Predictions of a model fitted to DFT for real and hypothetical materials (not first-principles results)

With ML-r2SCAN+rVV10 shifted to the HSE06 gap, we obtain for Br₂I₂SeTa₂Te₃ [#2] an estimated blueshift of the absorption onset from the bandgap of 0.195 eV.
With ML-r2SCAN shifted to the HSE06 gap, we obtain for O₄RaW [#88] an estimated blueshift of the absorption onset from the bandgap of 0.105 eV.